1. strontium tungstate (P-1), V_Sr, at the allowed chemical potentials that minimize its formation energy: ML-r2SCAN with HSE06 band edges (remark: further charges may be stable) energy of defect formation with the Fermi level at the gap centre 1.71 eV